Surrogate-model predictions

ML-estimated HSE06 hybrid DFT run on cuprite (Cu2O), (Sc(Cu)–Ni(i)) defect complex (remark: shallow levels aren't counted) finished: transition level above valence band (+2/+1) = 0.98 eV